Estimates, from a fitted model

ML-estimated smallest direct gap [electron volts]
Cu1 La1 Rb1 Se3 (Cmcm) = 2.0
Cd1 Na2 S4 Si1 = 4.0
In5Cu0.94Ag0.06S8 = 1.6
Rb1 S3 Sb1 Zn1 = 2.8
Ag1 Mn1 Se3 Sr1 = 1.3
Ag2 S4 W1 = 2.3
Si1 Sn3 Zn8 = 0.9
Ba0.14Sr0.86TiO3 = 3.7
O12 Sr1 Y6 Zr1 = 5.7
(SH3NH3)3Bi2I9 = 2.3
Cu1 Eu1 Te3 Tm1 = 1.2
In1 S3 = 2.6
Al4 Ce1 Ga2 In1 N8 = 3.5
Bi1 Nb1 O6 Sr2 = 3.3
TaPt0.06Rh0.94Sn = 1.8
SrBaCdSb2 (Cmc21) = 0.9
K2 Mg3 Se4 = 3.7
Bi1 I2 Li1 S1 = 1.7
O12 Se1 Yb6 = 2.8
AgWO2 (R-3m) = 1.7
CoMo2Se4 = 0.34
O13 Rb2 Ti6 = 4.1
Br3 K2 Na1 (P-3m1) = 6.6
Ca1 F20 K9 La3 = 9.9
Sn0.92Ge0.08Se (Pnma) = 1.0
EuTmAgSe3 = 1.7
O4 S1 Si1 Y2 = 3.8
Co4 Cu6 Nb2 O17 = 1.4
Li6Ca4MgSn4 = 0.8
Cr2 Se1 Te3 Tl2 (C2/c) = 0.42
Al3 C3 Co1 = 1.6
Mo0.99Ta0.001S2.009 = 1.9